Estimates, from a fitted model

Columns: ML-estimated energy gap [electron volts]; ML-estimated highest phonon frequency [cm-1]; ML-estimated volume per atom [Å³ per atom]
thallium(III) sulfide | 1.67 390 26
Sr3Ga(VO4)3 | 3.02 950 14.3
In0.95Al0.05Se | 1.34 290 28
La6Mo4Pb2O23 | 3.24 860 14.8
Tl2Cd2Se3 | 1.45 190 28
Cs0.76Ba0.24Fe2Se3 | 0.61 310 27
Ge3PO4Cl3 | 4.45 1000 22
ZnGa1.8In0.2Se4 | 2.38 260 24
CuCr0.25V0.75P2Se6 | 0.86 530 23
Na5Sb3S7 | 2.10 330 24
Zn0.95Mn0.05In2Se4 | 1.83 230 27
KCu3NaMo4O16 | 2.03 970 14.1
BeMnGeS4 | 2.86 530 19.8
Al0.13Ga0.87N | 3.64 740 11.4
NbAg3S4 | 2.44 410 25
Cu2ZnSnS3.36Se0.64 | 1.43 350 20
SrBaMgSb2 | 0.98 230 35
GaSe2 | 1.96 310 25
(NH4)2CuBr4 | 2.21 2900 14.0
Cs2AgBi0.83Sb0.17Br6 | 2.14 180 36
Cu0.02S2Sn0.98 | 2.06 340 23
Hg0.2Sn0.8Br4 | 2.59 270 36
SbIO | 2.27 520 25
Na2Ta2SiS4O16 | 4.19 1200 13.6
VN2O | 1.30 1200 11.5
Rb0.8K0.2GdTe4 | 0.93 190 35
KGePS4 | 2.79 530 26
AgCo(CN)4 | 3.99 2300 18.4
RbCd(CoO2)3 | 1.30 720 13.1
Ba3Ga8FeTe12Se4 | 1.16 270 31
Cd0.16Ga0.8Sb0.84Te0.2 | 0.77 230 29
Cs2La2Sb2Se9 | 1.62 240 32